Compound	Symmetry	Case	Method	Result
Ge2 Ta1 Th1(131) slab	No. 62	-	ML-r2SCAN	ΔE_H* (r2SCAN) -0.72 eV
Co1 N1 Na1(201) slab	No. 62	-	ML-RPBE	energy of carbon adsorption with the revised Perdew–Burke–Ernzerhof (RPBE) functional 3.33 eV
Bi4 N2 Nb1 Ti3(12-31) slab	No. 176	-	ML-RPBE	RPBE-calculated adsorption energy E_ads for CO -1.02 eV
Sc2Ga2Au	P321	(10-10) surface	ML-RPBE	energy of hydrogen adsorption with the revised Perdew–Burke–Ernzerhof (RPBE) functional -0.60 eV
Li1 Nb2 O4(010) slab	No. 57	-	ML-RPBE	energy of oxygen adsorption with the revised Perdew–Burke–Ernzerhof (RPBE) functional 1.67 eV
Fe2 Mn1 Pt1(103) slab	No. 139	-	ML-r2SCAN	r2SCAN E_ad(CO) -1.76 eV
Ca2 N1 Na5(0001) slab	No. 166	-	ML-r2SCAN	ΔE_O* (r2SCAN) -1.45 eV
C5 Cr1 In1 Ta5(001) slab	No. 129	-	an ML model of the study of adsorption in HSE06 (starting from r2SCAN+rVV10's structures)	E_ads(O) from HSE06 0.32 eV